These calculated values have been blurred a little, so none is exact

{"compound": "cubic Sc2O3", "space_group": "Ia-3", "system": "vacancy of O next to a vacancy of O", "method": "approximate HSE06 hybrid DFT", "trap depth E_c − E_t (+3/+4) [eV]": 2.69}